Surrogate-model predictions

| Formula | Space group | System | Functional | Remark | Result |
|---|---|---|---|---|---|
| crystalline InGaZnO4, with Ga and Zn ordered in rows | - | F at an interstitial site paired with Cr at an interstitial site at nearest-neighbour distance | surrogate HSE06 | shallow levels aren't counted | (+1/0) level measured from the valence band maximum 2.3 eV |
| C | Fd-3m | substitutional Li on the C sublattice diffusing with a C vacancy with charge +1, diamond-cubic | ML-estimated HSE06 | - | migration energy 7.02 eV |
| HfSiO4 | I41/amd | Mg_Hf-Y_Hf pair | ML-HSE06 | - | binding energy (positive if they attract) (Mg_Hf(-1) + Y_Hf(-1) → Mg_Hf–Y_Hf(-2)) -0.12 eV |
| monoclinic HfO2 | - | Fe on Hf's site next to Sn on Hf's site | ML-HSE06 | - | reaction energy gain for Fe_Hf(+1) + Sn_Hf(+1) → Fe_Hf–Sn_Hf(+2) -0.08 eV |
| h-BN | P63/mmc | complex of substitutional Br on the N sublattice and a Zn atom occupying a B site | estimated HSE06 | - | pair binding energy (Br_N(+2) + Zn_B(-1) → Br_N–Zn_B(+1)) 3.16 eV |
| wurtzite AlN | P63mc | single Be atom replacing Al in the first coordination shell of a single Ni atom replacing Al | ML-estimated HSE06 | - | charge-conserving binding energy for Be_Al(0) + Ni_Al(+1) → Be_Al–Ni_Al(+1) 0.25 eV |
| SiC | - | Sc_i(+3), 4H | ML-estimated HSE06 | - | energy barrier for diffusion (excluding formation) 2.34 eV |
| 2H-MoS2 | - | C_i interstitial beside substitutional F on the S sublattice | ML-estimated HSE06 | - | E_B (neutral) 1.63 eV |
| 2H-WSe2 | - | Ga_W-Lu_W pair | ML-predicted HSE06 | shallow levels aren't counted | -2/-3 thermodynamic level (from VBM) 1.2 eV |
| bixbyite In2O3 | - | complex of interstitial Cu and an extra, interstitial H atom | ML-estimated HSE06 | shallow levels aren't counted | thermodynamic +3/+2 level above the valence band 1.03 eV |
| zinc-blende CdTe | F-43m | nearest-neighbor pair of yttrium at a cadmium site and bromine at a tellurium site | estimated HSE06 | - | binding energy evaluated at the conduction band's bottom 0.11 eV |
| zircon (ZrSiO4) | - | Ge occupying one Zr site in the first coordination shell of the V_Si defect | ML-HSE06 | shallow levels aren't counted | energy of the +1/0 transition above the valence band top 0.64 eV |
| wurtzite ZnO | P63mc | interstitial Ni next to the Sn_Zn substitutional defect | ML-HSE06 | - | defect-pair binding energy for Sn_Zn(+2) + Ni_i(+1) → Sn_Zn–Ni_i(+3) -1.12 eV |
| β-Ga2O3 | - | Ta(i) in charge state +2 | surrogate HSE06 | - | kinetic barrier to long-range diffusion 1.32 eV |
| alpha-quartz SiO2 | P3221 | boron substituting for silicon next to barium substituting for silicon | ML-HSE06 | - | binding energy for all-neutral constituents 2.52 eV |
| anatase TiO2 | I41/amd | Sc on Ti's site next to interstitial H | ML-predicted HSE06 | - | binding energy of the +1 complex 0.04 eV |
| CuAu-I ordered InGaAs2 | P-4m2 | Si replacing an In atom beside F substituting for As, an ordered alloy | ML-HSE06 | shallow levels aren't counted | transition level above valence band (+3/+1) 0.15 eV |
| Hf0.5Zr0.5O2 in hafnia's polar orthorhombic form, with Hf and Zr in alternate (001) planes | - | complex of a N atom occupying an O site and P in place of one Zr atom | ML-HSE06 | - | complex binding energy, N_O(+3) + P_Zr(+1) → N_O–P_Zr(+4) 1.58 eV |
| hexagonal GeO2 | - | single Ti atom replacing Ge as a nearest neighbour of a single C atom replacing O | ML-predicted HSE06 | - | complex binding energy with E_F at the conduction band's bottom 0.22 eV |
| ZrO2 | P42/nmc | interstitial Mg atom in charge state +2, tetragonal | surrogate r2SCAN | - | long-range migration barrier 2.09 eV |
| hexagonal La2O3 | - | interstitial K atom paired with In substituting for La at nearest-neighbour distance | surrogate HSE06 | - | binding energy at E_F = mid-gap 0.42 eV |
| litharge-type SnO | - | P atom occupying a Sn site next to interstitial Cl | estimated HSE06 | - | charge-conserving binding energy for P_Sn(+1) + Cl_i(+1) → P_Sn–Cl_i(+2) 0.53 eV |
| SiGe, ordered as zinc blende (the real alloy is random) | - | As substituting for Si with one H atom in place of a host Ge atom as its nearest neighbour | surrogate HSE06 | - | binding energy (positive if they attract) (As_Si(+1) + H_Ge(-1) → As_Si–H_Ge(0)) 0.72 eV |
| zinc-blende GaP | - | C on P's site next to C on P's site | ML-predicted HSE06 | - | binding energy when E_F lies at mid-gap -0.4 eV |
| garnet Y3Al5O12 | - | Sb on interstitial sites with charge +3 | ML-r2SCAN | - | kinetic barrier to long-range diffusion 1.15 eV |
| diamond-cubic Ge | Fd-3m | nearest-neighbour configuration of the Mn-on-Ge substitution and a single Li interstitial | estimated HSE06 | - | binding energy for Mn_Ge(0) + Li_i(+1) → Mn_Ge–Li_i(+1) 0.31 eV |
| fluorite CaF2 | - | nearest-neighbor pair of a vacancy on the F site and Nb at a Ca site | estimated HSE06 | shallow levels aren't counted | location of ε(+1/0) above the valence band edge 7.31 eV |
| wurtzite GaN | P63mc | P on N's site next to interstitial C | ML-predicted HSE06 | shallow levels aren't counted | transition level above valence band (+4/+3) 0.08 eV |
| α-Al2O3 | - | I_O-Al_i complex | estimated HSE06 | - | energy gain upon I_O(-1) + Al_i(-1) → I_O–Al_i(-2) 1.29 eV |
| zinc-blende GaAs | F-43m | Na on Ga's site next to Na on Ga's site | estimated HSE06 | shallow levels aren't counted | E(-2/-3) − E_VBM 0.75 eV |
| Ru | - | Cu_Ru-V_Ru pair, hcp | ML-r2SCAN | - | migration barrier 2.09 eV |
| bixbyite Y2O3 | - | interstitial F atom with the Mg_Y substitutional defect as its nearest neighbour | ML-estimated HSE06 | shallow levels aren't counted | transition level above valence band (0/-1) 1.6 eV |